Machine-learning estimates for materials that may not exist (not simulated directly)

When a GaAs/InAs heterostructure, pseudomorphic on Ge(110) is calculated with ML-HSE06 + SOC (remark: this method failed a lab check), the CBM of InAs relative to GaAs is -0.54 eV.
We ran ML-HSE06 + SOC on a Ga0.4375Al0.5625As/Zn0.625Hg0.375Se heterostructure, pseudomorphic on GaP(001) (remark: this method failed a lab check) and found that its CBM of Hg0.375Zn0.625Se relative to Al0.5625Ga0.4375As is -0.70 eV.
We ran ML-HSE06 + SOC on an In0.25Ga0.75As0.3125Sb0.6875/GaSb0.8125As0.1875 heterostructure, pseudomorphic on GaSb(110) (remark: this method failed a lab check) and found that its CBM of GaAs0.1875Sb0.8125 relative to In0.25Ga0.75As0.3125Sb0.6875 is 0.12 eV.
When a GaSb0.75As0.25/AlSb0.5As0.5 heterostructure, pseudomorphic on InP(001) is calculated with ML-HSE06 + SOC (remark: this method failed a lab check), the CBM of AlAs0.5Sb0.5 relative to GaAs0.25Sb0.75 is 0.19 eV.
We ran ML-HSE06 + SOC on a Ge0.21875Si0.78125/Ge0.5625Si0.4375 heterostructure, pseudomorphic on Si0.5625Ge0.4375(001) (remark: this method failed a lab check) and found that its CBM of Si0.4375Ge0.5625 relative to Si0.78125Ge0.21875 is 0.29 eV.
We ran ML-HSE06 + SOC on a ZnTe0.3125Se0.6875/CdS heterostructure, pseudomorphic on Hg0.125Mg0.875Se(001) (remark: this method failed a lab check) and found that its CBM of CdS relative to ZnSe0.6875Te0.3125 is -0.70 eV.
We ran ML-HSE06 + SOC on AlSb/In0.25Al0.75P0.5Sb0.5 on InAs(001) (remark: this method failed a lab check) and found that its CBM of In0.25Al0.75P0.5Sb0.5 relative to AlSb is -0.40 eV.
When a Ga0.125Al0.875P/In0.3125Al0.5625Ga0.125P heterostructure, pseudomorphic on GaP(001) is calculated with ML-HSE06 + SOC (remark: this method failed a lab check), the CBM of In0.3125Al0.5625Ga0.125P relative to Al0.875Ga0.125P is 0.10 eV.